Calculated results with some random noise added

{"formula": "monoclinic HfO2", "sg": "P21/c", "case": "pair made of silicon on the hafnium site and a copper interstitial", "xc": "approximate HSE06", "association energy (Si_Hf^0 + Cu_i^2+ -> (Si_Hf-Cu_i)^2+, > 0 is attractive) [eV]": 1.16}
{"formula": "monoclinic InGaZnO4", "sg": "P2/m", "case": "pair made of lithium on the zinc site and a vacant zinc site, an ordered alloy", "xc": "approximate HSE06", "remark": "the host may rearrange around Li_Zn–v_Zn(0); the host may rearrange around v_Zn(0)", "association energy (neutral pair from neutral constituents, > 0 is attractive) [eV]": 1.81}
{"formula": "fluorite CaF2", "case": "pair made of a native fluorine interstitial and a hydrogen interstitial", "xc": "approximate HSE06", "association energy (F_i^- + H_i^+ -> (F_i-H_i)^0, > 0 is attractive) [eV]": 1.54}
{"formula": "monoclinic Ga2O3", "case": "pair made of carbon on the oxygen site and a native gallium interstitial", "xc": "approximate HSE06", "remark": "C_O–Ga_i(+7) may not be converged; C_O(+5) may not be converged", "association energy (Fermi level at the host's own trapped hole's level, > 0 is attractive) [eV]": -2.86}
{"formula": "GaN", "case": "pair made of arsenic on the nitrogen site and carbon on the nitrogen site", "xc": "approximate HSE06", "association energy (Fermi level at the conduction band minimum, > 0 is attractive) [eV]": -0.1}
{"formula": "monoclinic ZrO2", "case": "pair made of germanium on the zirconium site and nitrogen on the oxygen site", "xc": "approximate HSE06", "remark": "the host may rearrange around N_O(+3)", "association energy (Ge_Zr^0 + N_O^3+ -> (Ge_Zr-N_O)^3+, > 0 is attractive) [eV]": 1.77}
{"formula": "anatase TiO2", "sg": "I41/amd", "case": "Al on Ti's site next to N on O's site", "xc": "approximate HSE06", "association energy (Al_Ti^- + N_O^5+ -> (Al_Ti-N_O)^4+, > 0 is attractive) [eV]": 1}
{"formula": "zinc-blende SiGe", "sg": "F-43m", "case": "pair made of antimony on the silicon site and tin on the germanium site, an ordered alloy", "xc": "approximate HSE06", "remark": "Sn_Ge(0) can rearrange into a lower defect", "association energy (Fermi level in the middle of the gap, > 0 is attractive) [eV]": -0.02}
{"formula": "tetragonal HfSiO4", "sg": "I41/amd", "case": "pair made of a vacant hafnium site and a vacant oxygen site", "xc": "approximate HSE06", "association energy (neutral pair from neutral constituents, > 0 is attractive) [eV]": 5.87}
{"formula": "wurtzite AlN", "sg": "P63mc", "case": "Zn on Al's site next to interstitial H", "xc": "approximate HSE06", "association energy (neutral pair from neutral constituents, > 0 is attractive) [eV]": 4.34}
{"formula": "beta-Si3N4", "sg": "P63/m", "case": "B on Si's site next to C on Si's site", "xc": "approximate HSE06", "association energy (Fermi level at the valence band maximum, > 0 is attractive) [eV]": 1.26}
{"formula": "rhombohedral LaAlO3", "sg": "R-3c", "case": "F on O's site next to a vacancy of O", "xc": "approximate HSE06", "association energy (F_O^+ + Va_O^0 -> (F_O-Va_O)^+, > 0 is attractive) [eV]": -0.45}
{"formula": "GaAs", "case": "pair made of an arsenic-on-gallium antisite and a hydrogen interstitial", "xc": "approximate HSE06", "association energy (As_Ga^0 + H_i^- -> (As_Ga-H_i)^-, > 0 is attractive) [eV]": 1}
{"formula": "4H-SiC", "sg": "P63mc", "case": "pair made of titanium on the silicon site and a vacant carbon site", "xc": "approximate HSE06", "association energy (Ti_Si^0 + Va_C^+ -> (Ti_Si-Va_C)^+, > 0 is attractive) [eV]": 1.42}
{"formula": "monoclinic HfZrO4", "sg": "Pc", "case": "pair made of carbon on the oxygen site and a hydrogen interstitial, an ordered alloy", "xc": "approximate HSE06", "association energy (C_O^0 + H_i^+ -> (C_O-H_i)^+, > 0 is attractive) [eV]": 1.39}
{"formula": "AlAs", "case": "pair made of beryllium on the aluminum site and carbon on the arsenic site", "xc": "approximate HSE06", "remark": "Be_Al–C_As(0) may not be converged", "association energy (Be_Al^- + C_As^- + 2 h⁺ -> (Be_Al-C_As)^0, > 0 is attractive) [eV]": -0.2}
{"formula": "bixbyite In2O3", "case": "pair made of carbon on the oxygen site and carbon on the oxygen site", "xc": "approximate HSE06", "remark": "C_O–C_O(+8) is lower with its parts further apart; C_O–C_O(+8) may not be converged; the host may rearrange around C_O(+4); a level of C_O–C_O may be missing", "association energy (C_O^4+ + C_O^4+ -> (C_O-C_O)^8+, > 0 is attractive) [eV]": -4.66}
{"formula": "zinc-blende ZnS", "case": "pair made of sodium on the zinc site and a vacant zinc site", "xc": "approximate HSE06", "remark": "the host may rearrange around Na_Zn–v_Zn(0); Na_Zn–v_Zn can rearrange into a lower defect", "association energy (neutral pair from neutral constituents, > 0 is attractive) [eV]": 1.02}
{"formula": "ZnO", "case": "pair made of lithium on the zinc site and lithium on the zinc site", "xc": "approximate HSE06", "remark": "a level of Li_Zn(0) may be missing; Li_Zn probably holds its hole too weakly here", "association energy (neutral pair from neutral constituents, > 0 is attractive) [eV]": 0.08}
{"formula": "α-quartz SiO2", "sg": "P3221", "case": "pair made of arsenic on the silicon site and magnesium on the silicon site", "xc": "approximate HSE06", "remark": "the host may rearrange around Mg_Si(0)", "association energy (neutral pair from neutral constituents, > 0 is attractive) [eV]": 3.94}
{"formula": "α-Al2O3", "sg": "R-3c", "case": "vacancy of O next to a vacancy of O", "xc": "approximate HSE06", "association energy (Va_O^0 + Va_O^0 -> (Va_O-Va_O)^0, > 0 is attractive) [eV]": -0.07}